This document contains no calculations or measurements, only machine-learned estimates of what each named method would give. Some random noise has been added.

In the case of a layer of Mo(110) on a substrate of TaN-ended Ta2N(10-11) (ε-Fe2N structure) with S at 0.75 monolayer coverage sandwiched between them (remark: not checked against measurements), the relaxed work of adhesion from estimated r2SCAN is 1.18 J/m².
For the CuAu(101)/molybdenum disilicide-type WSi2(101) junction incorporating 1/4 ML of Al (remark: not checked against measurements), the estimated r2SCAN interfacial work of separation (both surfaces relaxed, impurity retained by the one that binds it more strongly) is 2.4 J/m².
For the relaxed separation work (lower of the values for leaving the impurity on the film or on the substrate) for anti-rutile-type Ti2N(110) coated with Tl(0001), with 1.1e15 atoms/cm² of N at the boundary (remark: this method has passed no lab check, and failed one on pairs that react), the estimated r2SCAN+rVV10 value is about 0.24 J/m².
The estimated r2SCAN+rVV10 prediction for the relaxed film-substrate work of separation of the Pt(001)/SrMoO4(112) (scheelite structure) stack with a sheet density of 1.1e15 O atoms per cm² between the layers (remark: this method failed a lab check: a work of adhesion's change between two substrates) is about 0.6 J/m2.
We consider a film of CoAl(110) on Mo-ended Mo3Si(001) (A15 structure) with F at 12.6 atoms per nm² at the interface (remark: this method has passed no lab check, and failed one on pairs that react), for which the estimated r2SCAN+rVV10 relaxed interfacial work of separation is 1.2 J/m2.
For NiSi2(110) (fluorite structure) covered first with F at 0.90 monolayer coverage and then with In(101) (remark: this method has passed no lab check, and failed one on pairs that react), the estimated r2SCAN+rVV10 separation energy per unit area (after relaxation, impurity kept on the side that minimizes the energy) is about 0.8 J/m2.
For TiN(001) in contact with rhombohedral trifluoride-type AlF3(01-12) across an interface containing 1.0e15 atoms/cm² of H (remark: not checked against measurements), the relaxed work of separation at the estimated r2SCAN level of theory is 0.78 J/m2.
For a system consisting of Au(001) bonded to In2O3(110) (bixbyite structure) with 0.89 ML of Mg in between (remark: not checked against measurements), the estimated r2SCAN relaxed adhesion energy (work per area to split the interface, minimized over which surface keeps the impurity) is 2.0 J/m².
In the case of Au(001) bonded to Y2SiO5(-111) (X2 oxyorthosilicate structure) with 9.2 atoms/nm² of B in between (remark: not checked against measurements), the relaxed adhesion energy (work per area to split the interface, minimized over which surface keeps the impurity) from estimated r2SCAN is 1.1 J/m².
For a system consisting of Al3Sc(111) bonded to rock salt-type TaN(001) with H impurities at 7.6e14 cm⁻² in between (remark: this method has passed no lab check, and failed one on pairs that react), the estimated r2SCAN+rVV10 relaxed adhesion energy (work per area to split the interface, minimized over which surface keeps the impurity) is 1.6 J/m2.
With estimated r2SCAN+rVV10, the work of separation (relaxed separated slabs minus the joined interface, per unit area, with the impurity on its preferred side) for an interface holding 4.1 atoms/nm² of B between Sn(100) and FeB-type TiSi(210) (remark: this method has passed no lab check, and failed one on pairs that react) is 1.7 J/m2.
Result for a layer of W(110) on a substrate of rock salt-type NbC(110) with P at a coverage of 3/4 ML sandwiched between them (remark: this method has passed no lab check, and failed one on pairs that react), estimated r2SCAN+rVV10 level, work of adhesion (energy per area to part the interface into relaxed surfaces, leaving the impurity where the energy is lower): about 2.5 J/m2.
The interfacial work of separation that estimated r2SCAN assigns to the Au(111)/rock salt-type SrO(001) boundary decorated with H at 9.1 atoms per nm² (remark: not checked against measurements) is about 1.12 J/m2.
Entry for the RuAl(110)/W-ended tungsten carbide-type WC(0001) boundary decorated with a sheet density of 1.3e15 Cl atoms per cm² (remark: this method has passed no lab check, and failed one on pairs that react): estimated r2SCAN+rVV10 work of separation (relaxed separated slabs minus the joined interface, per unit area, with the impurity on its preferred side) = 1.6 J/m².
Applied to an overlayer of Cd(0001) on CoSi(110) (FeSi structure) with 1.2e15 atoms/cm² of S at the buried interface (remark: this method has passed no lab check, and failed one on pairs that react), estimated r2SCAN+rVV10 gives the relaxed film-substrate work of separation as 1.1 J/m2.
This section concerns the W(110)/orthorhombic perovskite-type LaScO3(100) junction incorporating a sheet density of 8.7e14 C atoms per cm² (remark: not checked against measurements), whose interfacial work of separation in estimated r2SCAN is 1.0 J/m².
What does estimated r2SCAN+rVV10 give for the relaxed separation work of the Ni(111)/rock salt-type ZrN(110) interface with 11.3 H atoms per square nanometre (remark: this method has passed no lab check, and failed one on pairs that react)? 2.5 J/m2.
With the estimated r2SCAN functional, the impurity-modified work of separation for a layer of Ni(001) on a substrate of fluorite-type SrF2(111) with 3/4 ML of S sandwiched between them (remark: not checked against measurements) works out to about 0.0 J/m².
